Source of all values: a machine-learned model estimating the named method's output, not calculations or measurements. Some random noise has been added.

The short answer is that the ML-HSE06 binding energy (drop in energy from two distant neutral defects to one neutral pair) for α-quartz SiO2 containing F occupying one O site and one Te atom in place of a host O atom as nearest neighbours is 0.0 eV.
For the H_i defect at the boundary between SiGe(001) and a film of NiSi2 (remark: an idealized interface), the ML-r2SCAN interface segregation energy (lowest-energy interface site minus semiconductor bulk site) is -1.4 eV.
The short answer is that the ML-r2SCAN bulk-to-interface transfer energy (dopant energy at the best interface site minus that in the semiconductor) for LaSn3 on Si(110) with one N atom in an interstitial position at the interface (remark: an idealized interface) is about -3.47 eV.
For RuAl(110) on TaB(111) (CrB structure) with N at 0.31 monolayer coverage trapped beneath the film (remark: not checked against measurements), ML-r2SCAN gives the relaxed work of adhesion as about 3.1 J/m².
Using ML-HSE06, we find that the complex binding energy (sum of the two neutral formation energies minus that of the neutral pair) for the B_Si substitutional defect directly beside the Cu_i defect in Si2N2O (Cmc21) is 5.1 eV.
The ML-HSE06 value of the pair binding energy (energy of the isolated neutral defects minus that of the neutral pair) for germanium containing Mo at a site normally held by Ge and the C_i defect as nearest neighbours is 2.63 eV.
Within ML-HSE06, the pair stabilization energy (energy saved by combining two neutral defects into a neutral complex) for polar orthorhombic HfO2 containing the Ru-on-Hf substitution and N substituting for O as nearest neighbours comes to about 2.0 eV.
The ML-r2SCAN result for the segregation energy (best interface site versus semiconductor bulk, negative values favour pile-up) of one Be atom in place of a host Si atom at the plane of contact between NbC and Si(001) (remark: an idealized interface) is about -2.0 eV.
The predicted pairwise binding energy for a single Ba atom replacing Be and interstitial Fe side by side in wurtzite BeO (remark: all defects neutral), using ML-HSE06, is 0.5 eV.
Our ML-r2SCAN estimate of the interfacial segregation energy for a single Nb interstitial at the Pd (fcc)/SiGe(001) interface (remark: an idealized interface) is -2.1 eV.
